We used a machine-learned model to estimate what the named method would give for every value below; these are not calculations or measurements. Some random noise has been added.

For the work of adhesion (energy per area to part the interface into relaxed surfaces, leaving the impurity where the energy is lower) for the In(101)/rock salt-type VC(001) boundary decorated with magnesium at a coverage of 0.44 ML (remark: not checked against measurements), the ML-predicted DFT (r2SCAN) value is about 1.0 J/m².
For the relaxed separation work (lower of the values for leaving the impurity on the film or on the substrate) for the Cu(111)/tugarinovite-type MoO₂(010) stack with carbon at 0.42 monolayer coverage between the layers (remark: not checked against measurements), the ML-predicted DFT (r2SCAN) value is 1.1 J/m².
ML-predicted DFT (r2SCAN) puts the interfacial segregation energy for an interstitial tungsten atom at the Nb₃Au₂/SiGe(110) interface (remark: an idealized interface) at -3.3 eV.
We report the ML-predicted DFT (r2SCAN) segregation energy (final minus initial energy as the dopant leaves the semiconductor interior for the best interface site) for one sodium atom in an interstitial position at the Mo₃Ge/Ge(001) interface (remark: an idealized interface) as -2.0 eV.
ML-predicted hybrid DFT (HSE06) predicts the binding energy (positive if they attract) (between neutral defects) for a complex of a Na substitutional on Ga and an Y substitutional on In in CuAu-I ordered InGaAs2 (P-4m2, an ordered alloy) to be about 0.6 eV.
This section concerns an interstitial hydrogen atom in the interfacial region of Na (bcc)/Ge(111) (remark: an idealized interface), whose segregation energy in ML-predicted DFT (r2SCAN) is -1.9 eV.
In the ML-predicted DFT (r2SCAN) description of interstitial molybdenum at an interface site in the YPd₃/Si(001) stack (remark: an idealized interface), the interfacial segregation energy is -1.77 eV.
Based on ML-predicted hybrid DFT (HSE06), the pairing energy (isolated defects minus complex) for neutral defects for the O_i–Al_Si complex in diamond cubic silicon is estimated at 0.61 eV.
In the case of a nearest-neighbor B_{Ge}–Ptᵢ pair in diamond-cubic Ge, the binding energy for neutral pair from neutral constituents (isolated defects minus complex) from ML-predicted hybrid DFT (HSE06) is about 1.3 eV.
The ML-predicted DFT (r2SCAN) number for the interfacial segregation energy of a single boron atom replacing Si where TiAl₂ (relaxed from COD 1528043) meets Si(111) (remark: an idealized interface) is about -0.9 eV.
